Na₆UW₂O₁₂ (sodium uranium tungsten oxide) (#2), (100) surface, from the bulk band edges by ML-HSE → ionization potential 6.02 eV
RbK(NH₂)₂ (#6) by ML-r²SCAN+rVV10 → shear modulus 8.6 GPa
intermetallic SrPdAu₄ (#63), gold–palladium anti-site defect pair, charge: 0 by ML-r²SCAN → energy to exchange two nearby atoms 0.16 eV
WGaCl₅ bilayer by ML-r²SCAN+rVV10 (remark: this method failed a lab check) → work of separation 0.207 J/m²
Ag₄TeO₅(101) surface (#58), from the bulk band edges by ML-r²SCAN → ionization potential 5.68 eV
Y₂Mg₃Al₄N₈ (yttrium magnesium aluminum nitride) (#9) by ML-evGW0 → predicted band gap 4.32 eV
Sr₄Bi₂AsP (#10) by ML-r²SCAN+rVV10 → shear modulus 20.4 GPa
wurtzite-structured ZnO(11−20)–CuZn(110) interface by ML-r²SCAN+rVV10 with HSE06 band edges → electron barrier 0.25 eV